ML-r²SCAN+rVV10 predicts that amorphous Te44Bi42Cr14 oxide (remark: a learned potential made the glass) has a formation energy of -1.38 eV/atom. ML-r²SCAN+rVV10 gives glassy Ta0.48Al0.42B0.1O1.98 (remark: a learned potential made the glass) a formation energy of -3.03 eV/atom. ML-r²SCAN+rVV10 predicts that glassy Ga0.32Si0.29Zn0.26Zr0.13O1.58 (remark: a learned potential made the glass) has a formation energy of -2.46 eV/atom. ML-r²SCAN+rVV10 gives glassy Sn0.36Sb0.27Se0.37 (remark: a learned potential made the glass) a formation energy of -0.14 eV/atom. ML-r²SCAN+rVV10 predicts that melt-quenched amorphous Ti0.69Sn0.03As0.28 (remark: a learned potential made the glass) has a formation energy of -0.67 eV/atom. ML-r²SCAN+rVV10 gives amorphous Sn58Ga22Zn20 oxide (remark: a learned potential made the glass) a formation energy of -1.77 eV/atom. ML-r²SCAN predicts that melt-quenched amorphous Co0.78Si0.07B0.15 (remark: a learned potential made the glass) has a formation energy of 0.01 eV/atom. ML-r²SCAN+rVV10 predicts that glassy Fe0.42Si0.43Te0.15 (remark: a learned potential made the glass) has a formation energy of 0.09 eV/atom.